Approximate values: calculated results with some random noise added.

The approximate r2SCAN (VASP, relaxed) value of the segregation energy relative to the bulk for substitutional Se on Ge site 1 (4 Ti, 2 Ge and 1 Si neighbors) in the amorphous Ti0.50(Si,Ge)0.50 contact film on Si0.5Ge0.5 (sample 22) is -2.5 eV.
Density functional theory with approximate r2SCAN (VASP, relaxed) puts the segregation energy relative to the bulk for C in a void of the film (site 1, with 1 Ti as neighbours) at a contact of amorphous Ti0.50(Si,Ge)0.50 on Si0.5Ge0.5, wide sample 9 at 0.48 eV.
Evaluating the segregation energy relative to the bulk for interstitial Ga in the amorphous film of an a-Ti0.50Si0.50/Si contact (site 1, 2 Ti and 6 Si neighbors, wide sample 3) with approximate HSE06 + spin-orbit coupling gives -0.3 eV.
Property: segregation energy relative to the bulk; system: the As-doped a-Ti0.50Si0.50/Si contact (sample 14, dopant on Si site 1 in plane 4, with 4 Si neighbors); approximate HSE06 + spin-orbit coupling value: -0.5 eV.
With the approximate HSE06 + spin-orbit coupling functional, the segregation energy relative to the bulk for the Ga-doped a-Zr0.50Si0.50/Si contact (sample 3, dopant on Si site 1 in plane 3, with 4 Si neighbors) works out to about -0.79 eV.
The segregation energy relative to the bulk that approximate HSE06 + spin-orbit coupling assigns to the Sn-doped a-Ti0.33Si0.67/Si contact (sample 4, dopant on Si site 2 in plane 3, with 4 Si neighbors) is 0.2 eV.
When Sb for Si in plane 1 (site 1, with 3 Ti, 2 Ge and 1 Si as neighbours) at a contact of amorphous Ti0.62(Si,Ge)0.38 on Si0.5Ge0.5, sample 3 is treated with approximate r2SCAN (VASP, relaxed, k points: 4, spin orbit: False), the segregation energy relative to the bulk is about -1.34 eV.
